formula  space group  functional  remark  result
GaN (0001) covered by Co2Si  -  ML-DFT-r2SCAN  -  interfacial energy γ 2.23 J/m^2
a-GeSeS (atomic ratio Ge:Se:S = 19:67:14)  -  ML-r²SCAN+rVV10  a learned potential made the glass  E 12.1 GPa
film of BP (110) [F-43m] on Na2S (110) [Fm-3m]  -  ML-r²SCAN+rVV10 with HSE06 band edges  -  valence band lineup (BP measured from Na2S) 2.09 eV
Cl2NiMnO6  P21/c  ML-r²SCAN+U  -  conduction-band effective mass 6.5 m_0
Hf5Si3C(11-20) surface  #193  ML-DFT-PBEsol  -  specific surface energy 2.28 J/m^2
Hf9N7  #12  ML-DFT-r2SCAN  -  G 130 GPa
C2H8INS  #14  ML-DD-r²SCANH with spin-orbit coupling  -  predicted band-gap energy 6.12 eV
Cu (001) bonded to BeO (11−20) (wurtzite type)  -  ML-r²SCAN+rVV10  this method failed a lab check  work of separation 0.69 J/m^2